Machine-learning estimates:

an ML model of the study of a defect (r²SCAN+rVV10, against HSE06's band edges, with one trapped carrier's self-interaction removed) run on In₂Ba₄Te₂Se₅ (P4/mbm, tetragonal), Rb incorporated on the Ba sublattice (Rb_Ba) (remark: further charges may be stable) finished: defect formation energy at mid-gap under the most favorable growth conditions = -0.14 eV
an ML model of the study of a defect (r²SCAN, against HSE06's band edges) run on Sc₂La₂Sr₂O₇S (Cmmm, orthorhombic), Al interstitial defect (Alᵢ) (remark: further charges may be stable) finished: defect formation energy at mid-gap under the most favorable growth conditions = 0.28 eV